Estimates for ideal, clean interfaces

When Pt(111) (Fm-3m) on top of Nb3Sn(100) (Pm-3n) is calculated with ML-predicted r2SCAN+rVV10, the ideal work of separation is 5 J m-2.

We ran ML-predicted r2SCAN+rVV10 on P-3m1 Ge2Sb2Te5(0001) on Fm-3m ZrO2(111) and found that its ideal work of separation is 0.3 J m-2.

When Fm-3m Au(100) on I-4 InPS4(100) is calculated with ML-predicted r2SCAN+rVV10 (remark: this method failed a lab check: work of separation), the ideal work of separation is 0.9 J m-2.

When PtIn2(110) (Fm-3m) on top of Pd2Ge(10-10) (P-62m) is calculated with ML-predicted r2SCAN+rVV10, the ideal work of separation is 2.3 J m-2.

We ran ML-predicted r2SCAN+rVV10 on Co(111) (Fm-3m) on top of B13C2(0001) (R-3m) and found that its ideal work of separation is 4.1 J m-2.

When As(0001) (R-3m) on top of InGaN2(010) (Pmc2_1) [wurtzite (10-10)] is calculated with ML-predicted r2SCAN+rVV10 (remark: this method failed a lab check: work of separation), the ideal work of separation is 1.1 J m-2.

We ran ML-predicted r2SCAN+rVV10 on TaAs2(20-1) (C2/m) on top of LuN(100) (Fm-3m) (remark: this method failed a lab check: work of separation) and found that its ideal work of separation is 1.3 J m-2.

We ran ML-predicted r2SCAN+rVV10 on Pca21 ZrO2(100) on Pbca HfO2(010) and found that its ideal work of separation is 3.6 J m-2.